Estimated by a model fitted to DFT

At the ML-estimated r2SCAN level, interstitial Sn diffusion in GaP (F-43m) (zinc-blende, charge +1) shows a long-range migration barrier of 0.99 eV.

According to surrogate HSE06, vacancy-assisted Ge on Mg sites (with V_Mg) in the 0 charge state in MgO (Fm-3m) (rock-salt) has a hopping barrier for long-range diffusion of 2.56 eV.

At the ML-r2SCAN level, the +3 state of interstitially diffusing Y in HfO2 (Pca21) (polar orthorhombic) shows a migration barrier of 2.4 eV.

According to surrogate r2SCAN, B migration by the vacancy mechanism in Sc2O3 (Ia-3) (bixbyite, on Sc's site, paired with a vacancy of Sc, charge -3) has a migration barrier of 2.21 eV.

According to ML-HSE06, interstitial La atoms in the +3 charge state in GaSb (zinc-blende) has an activation energy for migration of 1.37 eV.

At the ML-estimated r2SCAN level, P on interstitial sites [+3] in SiC (3C) shows a migration barrier of 2.43 eV.

According to ML-predicted HSE06, S_i^0 in litharge-type SnO has a hopping barrier for long-range diffusion of 0.9 eV.

At the ML-predicted r2SCAN level, Hf on interstitial sites [+2] in In0.5Ga0.5As, with In and Ga in alternate (001) planes (the real alloy is mostly random) shows a hopping barrier for long-range diffusion of 1.29 eV.